# Learned estimates of DFT results (not calculations)

| formula | space group | method | remark | result |
|---|---|---|---|---|
| MgPdTi2F11 | C2/m | ML-HSE06 | - | R (below Eg) 0.0455 |
| As₃Cd₂PZr₂ | C2 | ML-r2SCAN | - | average LO phonon energy 29.9 meV |
| Al₃CoHfRh₂Zr₂ | Amm2 | ML-r2SCAN | - | E_coh per atom 5.69 eV/atom |
| F₆NiSn₂ | C2/c | ML-r2SCAN+U shifted to the HSE06 gap | - | direct-transition absorption onset at α = 10 × 10⁴ cm⁻¹ 4.78 eV |
| CrS₁₆Sn₇ | R3̄ | ML-r2SCANh | - | maximum on-site magnetic moment 2.76 Bohr magnetons |
| Ag₂AlMg₃ | P4/mmm | ML-r2SCAN | - | wavelength of the reflectance dip 571 nm |
| Pm-3m HfRu(100) on F-43m CoSe(110) | - | ML-r2SCAN+rVV10 | - | shortest interatomic distance across the interface 2.47 Å |
| Cu₂₁Ir₄Pt₃Rh₈ | Pmmm | ML-r2SCAN | - | bare intraband plasma frequency ħω_p 4.40 eV |
| Br₃P | P6₃ | ML-r2SCAN | - | modulus of elasticity 9.8 GPa |
| Mo₄O₃₂Tc₃W₅ | P2₁ | ML-r2SCAN+rVV10 | - | maximum on-site magnetic moment 1.09 Bohr magnetons |
| Bi₂Ga₂P₄SZn | P1̄ | ML-r2SCAN+rVV10 | - | highest long-wavelength LO phonon frequency ωLO 409 cm^-1 |
| AgPd₅Se₈ | F4̄3m | ML-r2SCAN | probably metallic, and in good metals electrons carry most of the heat | κ_min 0.496 W/(m K) |
| CaPdZn₂ | P4/nmm | ML-r2SCAN | - | ρ 6.01 g/cm³ |
| Fe₄LiO₈Tl | R3c | ML-r2SCAN+U | - | highest spin moment in any atom-centred sphere 3.99 Bohr magnetons |
| CoMg₂Sr | P4mm | ML-r2SCAN | - | Curie–Weiss temperature 526 K |
| Ag₂O₄Rh | Imma | ML-r2SCAN | - | ωp,min 1.44 eV |